Estimates for ideal, clean interfaces

Q: What does ML-predicted r²SCAN+rVV10 give for Hf(0001) on a PtCoO2(11−20) (delafossite structure) substrate (remark: this method has passed no lab check, and failed one on pairs that react)?
A: The ideal work of separation is 4.8 J m⁻².